Learned estimates of DFT results (not simulated directly).

According to ML-r2SCAN+rVV10 with HSE06 band edges, a film of CuAu(101) on SiO2(0001) (quartz structure) has an n-type Schottky barrier height of 2.75 eV.

At the ML-r2SCAN+rVV10 with HSE06 band edges level, a film of Ce(001) on Li3PO4(010) (lithiophosphate type) shows an n-type Schottky barrier height of 2.58 eV.

According to ML-r2SCAN+rVV10 with HSE06 band edges, a film of Ag(111) on YTaO4(010) (M′-fergusonite type) has an n-type Schottky barrier height of 1.19 eV.

At the ML-r2SCAN+rVV10 with HSE06 band edges level, a film of Rh(001) on MgF2(100) (rutile type) shows an n-type Schottky barrier height of 3.22 eV.

At the ML-r2SCAN+rVV10 with HSE06 band edges level, a film of Sn(100) on KCl(001) (rock salt type) shows an n-type Schottky barrier height of 3.16 eV.

At the ML-r2SCAN+rVV10 with HSE06 band edges level, a film of Mo(110) on In2O3(0001) (corundum structure) shows an n-type Schottky barrier height of -0.71 eV.

According to ML-r2SCAN+rVV10 with HSE06 band edges, a film of Ba(110) on Ta3N5(110) (pseudobrookite type) has an n-type Schottky barrier height of 0.09 eV.

According to ML-r2SCAN+rVV10 with HSE06 band edges, a film of Ir(111) on Sn-terminated CaSnO3(010) (orthorhombic perovskite type) has an n-type Schottky barrier height of 1.80 eV.